Machine-learning estimates, not calculations

{"compound": "α-Al2O3", "system": "nearest-neighbour pair of a single Te atom replacing O and Cl at a site normally held by O", "method": "ML-estimated HSE06", "remark": "shallow levels aren't counted", "+1/-1 ionization level above the VBM [eV]": 7.57}